BaYCu2O5 in Cm; ML-r2SCAN; formation enthalpy: -2.11 eV/atom
Zr0.9Mg0.1O1.38N0.35–SiGe interface; ML-r2SCAN with hybrid band edges (remark: a learned potential made the glass; this method failed a lab check); conduction band discontinuity (Zr0.9Mg0.1O1.38N0.35 minus SiGe): 1.18 eV
tetragonal CaCu3Ni2Te6 in I-4; ML-HSE06; predicted Eg: 0.00 eV
hexagonal Nb12Ga9Au3C8 in P-6m2; ML-r2SCAN; plasma energy ħω_p: 3.23 eV
tetragonal CaYON in P4/mmm; ML-r2SCANh (remark: without LO-TO splitting); highest optical phonon frequency at Γ: 395 1/cm
Td-MoTe2/1L α-In2Se3 (tetrahedral In down) contact; ML-r2SCAN+rVV10; work of adhesion W_adh for rigid separation: 0.24 J/m2
cubic Ta3W in Fm-3m; ML-r2SCAN; orientation-averaged linear expansion coefficient α(300 K): 6.0 ×10⁻⁶ K⁻¹
tetragonal Zr3Sc9B16 in P4mm; ML-r2SCAN; orientation-averaged linear expansion coefficient α(300 K): 6.6 ×10⁻⁶ K⁻¹